Machine-learning estimates, not calculations

Crystal & Space group & Case & Theory & Remark & Result \\
\hline
beta-Ga2O3 & C2/m & La on Ga's site next to a vacancy of O & ML-HSE & shallow levels aren't counted & (2+/0) transition level below the conduction band 1.16 eV \\
monoclinic HfO$_2$ & P2$_1$/c, No. 14 & complex formed by a substitutional Ti impurity at the Hf site and an interstitial Cr atom ($\mathrm{Ti_{Hf}}$–$\mathrm{Cr_{i}}$) & ML-HSE & shallow levels aren't counted & (3+/2+) triple donor level below the conduction band 3.61 eV \\
alpha-quartz SiO$_2$ & - & complex formed by a substitutional C impurity at the Si site and an interstitial C atom ($\mathrm{C_{Si}}$–$\mathrm{C_{i}}$) & ML-predicted HSE & - & binding energy E$_b$ (($\mathrm{C_{Si}}$-$\mathrm{C_{i}}$)′′ from $\mathrm{C_{Si}}^{×}$ + $\mathrm{C_{i}}$′′, energy cost of separating the pair) 1.95 eV \\
wurtzite GaN & P6$_3$mc, No. 186 & complex formed by a substitutional P impurity at the N site and a substitutional Re impurity at the Ga site (PN–ReGa) & surrogate HSE & - & binding energy E$_b$ (($\mathrm{P_{N}}$-$\mathrm{Re_{Ga}}$)′ from $\mathrm{P_{N}}^{×}$ + $\mathrm{Re_{Ga}}$′, energy cost of separating the pair) 0.52 eV \\
4H-SiC & - & complex formed by a substitutional Ga impurity at the Si site and an interstitial Li atom ($\mathrm{Ga_{Si}}$–$\mathrm{Li_{i}}$) & estimated HSE & - & binding energy E$_b$ (neutral defects, energy cost of separating the pair) 3.69 eV \\
h-BN & - & complex formed by a substitutional S impurity at the N site and an interstitial F atom ($\mathrm{S_{N}}$–$\mathrm{F_{i}}$) & estimated HSE & shallow levels aren't counted & (2+/0) transition level above the valence band 0.13 eV \\
zinc-blende SiGe & F-43m & Ba on Si's site next to Li on Ge's site, an ordered alloy & estimated HSE & - & binding energy E$_b$ (($\mathrm{Ba_{Si}}$-$\mathrm{Li_{Ge}}$)$^{•}$ from $\mathrm{Ba_{Si}}^{×}$ + $\mathrm{Li_{Ge}}^{×}$ + h⁺, energy cost of separating the pair) 2.27 eV \\
monoclinic ZrO$_2$ & - & complex formed by a substitutional In impurity at the Zr site and a substitutional N impurity at the O site (InZr–NO) & ML-HSE & - & binding energy E$_b$ (Fermi energy at the conduction band edge, energy cost of separating the pair) -0.17 eV \\
InGaZnO$_4$ & P2/m, No. 10 & complex formed by a substitutional Ca impurity at the In site and a Ga monovacancy (CaIn–VGa), an ordered alloy & surrogate HSE & - & binding energy E$_b$ (($\mathrm{Ca_{In}}$-$\mathrm{V_{Ga}}$)$^{×}$ from $\mathrm{Ca_{In}}^{×}$ + $\mathrm{V_{Ga}}^{×}$, energy cost of separating the pair) 0.98 eV \\
wurtzite AlN & P6$_3$mc, No. 186 & complex formed by a substitutional Na impurity at the Al site and a substitutional Re impurity at the Al site (NaAl–ReAl) & ML-estimated HSE & - & binding energy E$_b$ (($\mathrm{Na_{Al}}$-$\mathrm{Re_{Al}}$)$^{•}$ from $\mathrm{Na_{Al}}$′ + $\mathrm{Re_{Al}}^{••}$, energy cost of separating the pair) 2.06 eV \\
alpha-Al$_2$O$_3$ & R-3c, No. 167 & complex formed by an Al antisite on the O site and a substitutional C impurity at the Al site (AlO–CAl) & ML-HSE & shallow levels aren't counted & (2-/3-) triple acceptor level above the valence band 6.62 eV \\
SrTiO3 & I4/mcm & Al migration by the interstitial mechanism, tetragonal, charge +3 & ML-estimated r²SCAN & - & migration barrier 1.22 eV \\
zinc-blende CdTe & - & complex formed by a substitutional Ge impurity at the Cd site and an interstitial vanadium atom & ML-estimated HSE & - & binding energy E$_b$ (Fermi energy at mid-gap, energy cost of separating the pair) 0.38 eV \\
diamond cubic Si & Fd-3m, No. 227 & complex formed by substitutional Se and an interstitial vanadium atom & surrogate HSE & shallow levels aren't counted & (2+/+) double donor level above the valence band 0.12 eV \\
bixbyite Sc$_2$O$_3$ & Ia-3, No. 206 & N diffusing interstitially, q = -1 & surrogate r²SCAN & - & migration barrier 1.48 eV \\
cubic Y2O3 & Ia-3 & Mo on Y's site next to a vacancy of O & ML-predicted HSE & shallow levels aren't counted & (2-/3-) triple acceptor level above the valence band 5.37 eV \\
2H-MoS$_2$ & P6$_3$/mmc, No. 194 & complex formed by a substitutional In impurity at the Mo site and an interstitial F atom ($\mathrm{In_{Mo}}$–$\mathrm{F_{i}}$) & ML-HSE & shallow levels aren't counted & (-/2-) double acceptor level above the valence band 0.33 eV \\
diamond-cubic Ge & - & complex formed by substitutional Pt and an interstitial O atom ($\mathrm{Pt_{Ge}}$–$\mathrm{O_{i}}$) & estimated HSE & - & binding energy E$_b$ (($\mathrm{Pt_{Ge}}$-$\mathrm{O_{i}}$)$^{×}$ from $\mathrm{Pt_{Ge}}^{×}$ + $\mathrm{O_{i}}^{×}$, energy cost of separating the pair) 0.54 eV \\
ZnS & F-43m & La migration by the interstitial mechanism, zinc-blende, charge +3 & ML-r²SCAN & - & migration barrier 1.29 eV \\
rutile SnO$_2$ & - & complex formed by a substitutional C impurity at the O site and a substitutional Sb impurity at the Sn site (CO–SbSn) & ML-predicted HSE & shallow levels aren't counted & (3+/0) transition level above the valence band 2.08 eV \\
wurtzite ZnO & P6$_3$mc, No. 186 & Fe diffusing interstitially, q = +3 & ML-estimated r²SCAN & - & migration barrier 0.82 eV \\
ZrSiO4 & I41/amd & Zn on Zr's site next to interstitial H & surrogate HSE & - & binding energy E$_b$ (($\mathrm{Zn_{Zr}}$-$\mathrm{H_{i}}$)′ from $\mathrm{Zn_{Zr}}$′′ + $\mathrm{H_{i}}^{•}$, energy cost of separating the pair) 1.52 eV \\
diamond (C) & - & complex formed by a vacancy and an interstitial Ni atom ($\mathrm{V_{C}}$–$\mathrm{Ni_{i}}$) & ML-HSE & - & binding energy E$_b$ (neutral defects, energy cost of separating the pair) 6.53 eV \\
zinc-blende GaAs & F-43m, No. 216 & $\mathrm{V_{Ga}}$-mediated $\mathrm{Nb_{Ga}}$ diffusion, q = -1 & ML-predicted HSE & - & migration barrier 2.07 eV \\
2H-WS2 & P63/mmc & Al on W's site next to Ga on W's site & ML-predicted HSE & - & binding energy E$_b$ (($\mathrm{Al_{W}}$-$\mathrm{Ga_{W}}$)′′ from $\mathrm{Al_{W}}$′ + $\mathrm{Ga_{W}}$′, energy cost of separating the pair) -0.1 eV \\